tetragonal Cu2MgSnTe4 (I-42m), Cu interstitial migration, ion charge: 1, path: the easiest by ML-HSE06 on a learned potential's paths -> Em 0.25 eV
orthorhombic Sr2Ta2O7 (strontium pyrotantalate) (Cmc21), Sr vacancy diffusion, ion charge: 2, path: the easiest by ML-r²SCAN on a learned potential's paths -> Em 2.61 eV
tetragonal AgMn2AlO4 (I-42m), Ag interstitial migration, ion charge: 1, path: the easiest by ML-r²SCAN+rVV10 on a learned potential's paths -> Em 0.06 eV
tetragonal GeS2 (germanium disulfide) (P42/mnm), S vacancy diffusion, ion charge: -2, path: the easiest by ML-HSE06 on a learned potential's paths -> Em 0.84 eV